Estimates, from a fitted model

Columns: ML-estimated dielectric constant; ML-estimated mean atomic volume [Å³]; ML-estimated compression modulus [gigapascals]; ML-estimated thermal conductivity [W/(m K)]
Na0.8Li1.2MoO4, 6.0 13.10 50 2.5
TbTiNbO6, 28 12.17 151 2.1
cubic FeLa2Te4 (Fd-3m, No. 227), 24 30.6 47.5 0.9